compound, theory, result
Na2S5(110) (Pnma)/MnF2(100) (P42/mnm), ML-r2SCAN+rVV10 with HSE06 band edges, E_v(Na2S5) - E_v(MnF2) 1.11 eV
ZnGeP2(100) (I-42d)/SnS(100) (Pnma), ML-r2SCAN+rVV10 with HSE06 band edges, E_v(ZnGeP2) - E_v(SnS) -0.12 eV
MgMoN2(10-12) (P63/mmc)/WS2(0001) (P63/mmc), ML-r2SCAN+rVV10 with HSE06 band edges, E_v(MgMoN2) - E_v(WS2) 0.76 eV
"Fm-3m BaO(100) on Pbam Ca2SnO4(010), fit 2", ML-r2SCAN+rVV10 with HSE06 band edges, E_v(BaO) - E_v(Ca2SnO4) 1.28 eV